Machine-learning estimates, not calculations

In<sub>2</sub>O<sub>3</sub> (space group No. 206), migration of the Ge interstitial, bixbyite, q = +2 | estimated r²SCAN | migration barrier 1.39 eV
AlAs (space group No. 216), migration of the B interstitial, zinc-blende, q = 0 | estimated r²SCAN | migration barrier 0.8 eV
ZnTe (space group F-43m), N migration by the interstitial mechanism, zinc-blende, charge -3 | ML-predicted HSE | migration barrier 1.41 eV
ZnSe (space group No. 216), migration of the Ti interstitial, zinc-blende, q = +2 | estimated r²SCAN | migration barrier 1.2 eV
ZnS (space group F-43m), Zr migration by the interstitial mechanism, zinc-blende, charge +4 | ML-estimated r²SCAN | migration barrier 1.74 eV
Cu<sub>2</sub>O (space group No. 224), migration of the Ar interstitial, cuprite, q = 0 | surrogate r²SCAN | migration barrier 0.29 eV
BN (space group No. 194), V<sub>N</sub>-mediated Se<sub>N</sub> diffusion, hexagonal, q = -2 | ML-estimated HSE | migration barrier 5.83 eV
C (space group No. 227), V<sub>C</sub>-mediated Re<sub>C</sub> diffusion, diamond-cubic, q = +1 | ML-r²SCAN | migration barrier 8.59 eV
ZrO<sub>2</sub> (space group No. 14), migration of the Na interstitial, monoclinic, q = +1 | ML-predicted r²SCAN | migration barrier 2.4 eV
BeO (space group No. 186), migration of the As interstitial, wurtzite, q = +3 | ML-predicted r²SCAN | migration barrier 2.22 eV
HfO2 (space group Pca21), As migration by the interstitial mechanism, polar orthorhombic, charge +3 | ML-HSE | migration barrier 2.23 eV
TiO<sub>2</sub> (space group No. 141), migration of the Re interstitial, anatase, q = +2 | ML-estimated r²SCAN | migration barrier 1.73 eV